Estimated by a model fitted to DFT

| compound | method | remark | result |
|---|---|---|---|
| Ti5Si4(001)/Al(111) interface | estimated r2SCAN+rVV10 | - | work of separation (WoS) 2.86 J/m^2 |
| Ag3Sn(100)/Ba3MgNb2O9(0001) interface | estimated r2SCAN+rVV10 | this method failed a lab check: work of separation | work of separation (WoS) 1 J/m^2 |
| Au(111)/ZrRu(100) interface | estimated r2SCAN+rVV10 | - | work of separation (WoS) 3.72 J/m^2 |
| Pbcn FeAl3Si2(001) on P63/mmc Ru(10-10) | estimated r2SCAN+rVV10 | - | work of separation (WoS) 5 J/m^2 |
| I4/mmm NbGa3(001) on Pnma MoGe2(101) | estimated r2SCAN+rVV10 | - | work of separation (WoS) 2.78 J/m^2 |
| Pd7Se2(001)/VIr3(100) interface | estimated r2SCAN+rVV10 | - | work of separation (WoS) 4.24 J/m^2 |
| Pbam Ru5Si3(110) on Pm-3m TlBr(110) | estimated r2SCAN+rVV10 | this method failed a lab check: work of separation | work of separation (WoS) 1.28 J/m^2 |
| BaNbO3(110)/PdSi(101) interface | estimated r2SCAN+rVV10 | - | work of separation (WoS) 1.25 J/m^2 |
| HoRh(111)/In(001) interface | estimated r2SCAN+rVV10 | - | work of separation (WoS) 2.66 J/m^2 |
| ZrRu(100)/ScAlO3(100) interface | estimated r2SCAN+rVV10 | this method failed a lab check: work of separation | work of separation (WoS) 2.37 J/m^2 |
| F-43m ZnTe(110) on R-3m KPrS2(10-14) | estimated r2SCAN+rVV10 | - | work of separation (WoS) 0.4 J/m^2 |
| Ti2AlC(0001)/CoGa(110) interface | estimated r2SCAN+rVV10 | - | work of separation (WoS) 4.48 J/m^2 |
| Zn(0001) on SrF2(111) (fluorite structure) | estimated r2SCAN+rVV10 | this method failed a lab check: a work of adhesion's change between two substrates | interfacial cleavage energy 0.32 J/m^2 |
| Mg(10-11)/MgSiAs2(101) interface | estimated r2SCAN+rVV10 | this method failed a lab check: work of separation | work of separation (WoS) 1.04 J/m^2 |
| Pm-3m ZrRh3(110) on P42/mnm Ti2N(110) | estimated r2SCAN+rVV10 | - | work of separation (WoS) 5.41 J/m^2 |
| Ta(100)/LiNbO3(11-20) interface | estimated r2SCAN+rVV10 | this method failed a lab check: work of separation | work of separation (WoS) 2.63 J/m^2 |
| Fe3C(110)/V3B2(110) interface | estimated r2SCAN+rVV10 | - | work of separation (WoS) 5.59 J/m^2 |
| ZrW2(110)/LaNi2(110) interface | estimated r2SCAN+rVV10 | - | work of separation (WoS) 4.51 J/m^2 |
| LaGa2(10-12)/MoB(001) interface | estimated r2SCAN+rVV10 | - | work of separation (WoS) 2.56 J/m^2 |
| Hf3AlN(001)/SnNb2O6(100) interface | estimated r2SCAN+rVV10 | this method failed a lab check: work of separation | work of separation (WoS) 1.72 J/m^2 |
| NiAl(111)/tetragonal MoO2(001) interface | estimated r2SCAN+rVV10 | - | work of separation (WoS) 2.54 J/m^2 |
| BeS(111)B/Li2S(111) interface | estimated r2SCAN+rVV10 | - | work of separation (WoS) 0.86 J/m^2 |
| P-6m2 ZrTe(11-20) on Fm-3m ThO2(110) | estimated r2SCAN+rVV10 | this method failed a lab check: work of separation | work of separation (WoS) 0.88 J/m^2 |
| P6/mmm HfB2(10-11) on I4/mmm Na4OI2(001) | estimated r2SCAN+rVV10 | this method failed a lab check: work of separation | work of separation (WoS) 0.72 J/m^2 |